These calculated values have been blurred a little, so none is exact

Hf interstitial, q = +4 in BN (zinc-blende) was studied in approximate r2SCAN, where its energy barrier for diffusion (excluding formation) (in all three dimensions) equals 4.13 eV.
Within approximate r2SCAN, S in interstitial configuration carrying total charge +2 in monoclinic HfO2 is found to have a migration barrier (within the (1 0 0) plane) of 2.1 eV.
As atom at an interstitial site, q = -1 in zinc-blende ZnTe was studied in approximate HSE06, where its hopping barrier for long-range diffusion (in all three dimensions) equals 0.12 eV.
Interstitial Pd atoms in charge state +2 in rhombohedral LiTaO3 (unpaired electrons: 2) was studied in approximate HSE06 (remark: If the spin changes on the way, to 0 unpaired electrons, the barrier in r2SCAN could be as low as 1.75 eV; If the spin changes on the way, to 0 unpaired electrons, the barrier in HSE06 could be as low as 1.71 eV), where its migration barrier (in all three dimensions) equals 1.9 eV.